These calculated values have been blurred a little, so none is exact

When the nearest-neighbour configuration of a single Sr atom replacing Hf and the Ti-on-Hf substitution in monoclinic HfO2 (P21/c) is calculated with approximate HSE06 (remark: the host may rearrange around Sr_Hf–Ti_Hf(0); the host may rearrange around Sr_Hf(0)), the binding energy of the 0 complex is 0.99 eV.
We ran approximate HSE06 on the Cd_Ga-P_N complex in wurtzite GaN (remark: Cd_Ga–P_N(+4) can rearrange into a lower defect; Cd_Ga–P_N(+4) may not be converged; Cd_Ga–P_N can rearrange into a lower defect) and found that its position of the +4/0 level above the VBM is 0.26 eV.
We ran approximate HSE06 on C on O's site next to a vacancy of O in HfZrO4 (Pc) (an ordered alloy) and found that its energy of the -2/-4 transition above the valence band top is 4.96 eV.
When the Si_Al-V_Al pair in θ-Al2O3 is calculated with approximate HSE06 (remark: the host may rearrange around Si_Al–v_Al(+1)), the reaction energy gain for Si_Al(+1) + v_Al(0) → Si_Al–v_Al(+1) is -0.56 eV.